These calculated values have been blurred a little, so none is exact.

The approximate r2SCAN+rVV10 with HSE06 band edges value of the conduction band offset Ec(Bi₂Te₃) − Ec(SnS₂) for Bi₂Te₃/SnS₂ bilayer is -0.2 eV.
The approximate HSE06 with spin–orbit coupling result for the conduction band offset Ec(InP) − Ec(In₀.₃₇₅Al₀.₃₁₂₅Ga₀.₃₁₂₅As) of In₀.₃₇₅Al₀.₃₁₂₅Ga₀.₃₁₂₅As/InP, coherently strained to (110)-oriented InP is -0.14 eV.
Our approximate HSE06 estimate of the binding energy of the complex for neutral pair from neutral constituents (positive = bound) for a pair made of substitutional Ge on the La site and substitutional Ge on the La site (Ge_La–Ge_La) in A-type La₂O₃ is about 1.85 eV.
Method: approximate HSE06; property: binding energy of the complex for neutral pair from neutral constituents (positive = bound); structure: a pair made of the H interstitial and substitutional F on the O site (Hᵢ–F_O) in monoclinic O₂Zr (P2₁/c, no. 14); value: about 2.1 eV.
The approximate r2SCAN value of the trap level Et − Ev (+2/+1) for O on F's site next to a vacancy of Ca in CaF2 (Fm-3m) (remark: O_F–v_Ca(+1) can rearrange into a lower defect; the host may rearrange around O_F–v_Ca(+1); O_F–v_Ca can rearrange into a lower defect) is about -0.16 eV.
Note on copper containing dissolved silver at 450 kelvin: free energy of grain boundary segregation with approximate r2SCAN is -0.44 eV.
The short answer is that the approximate r2SCAN+rVV10 with HSE06 band edges electron injection barrier for the Sb₂Te(0001) [P3̄m1]/Rb₂PbCl₆(111) [Fm3̄m] interface (remark: this method failed a lab check: a barrier's change between two metals on one substrate) is about 0.3 eV.
With exchange and correlation described by approximate r2SCAN (VASP, cutoff ev: 450, mesh ang: 32), the mean segregation energy ΔE_seg per point defect for a Σ11(113) grain boundary in Co with P for its roomy atom is about 0.14 eV.
Our approximate HSE06 estimate of the binding energy of the complex for neutral pair from neutral constituents (positive = bound) for a pair made of substitutional Zn on the Sn site and substitutional Nb on the Sn site (Zn_Sn–Nb_Sn) in rutile O₂Sn (P4₂/mnm, no. 136) is about 3.53 eV.
We report the approximate HSE06 energy of the interstitial configuration in the interior of silicon, measured from the primary interface site for F as an interstitial at the interface of Ge on Si(001) (1.69×10¹⁴ per cm²) as 0.1 eV.
Approximate dielectric-dependent hybrid with spin–orbit coupling puts the valence band offset Ev(KTa₀.₇₅Nb₀.₂₅O₃) − Ev(Sr₀.₅Pb₀.₅SnO₃) for KTa0.75Nb0.25O3/Sr0.5Pb0.5SnO3 on Sr0.5Pb0.5SnO3(001) at about -0.21 eV.
We report the approximate r2SCAN+rVV10 with HSE06 band edges conduction band offset Ec(CdS) − Ec(GdTaO₄) for the CdS(112̄0) [P6₃mc]/GdTaO₄(111̄) [P2/c] interface (remark: 4f levels left out) as -1.78 eV.
With approximate r2SCAN, the ΔE_seg (Si₀.₅Ge₀.₅ bulk → interface) for the Cl interstitial at the interface between Si₀.₅Ge₀.₅ and the Si(111) substrate (0.65×10¹⁴ per cm²) (remark: the alloy is an ordered stand-in) is about 0.08 eV.
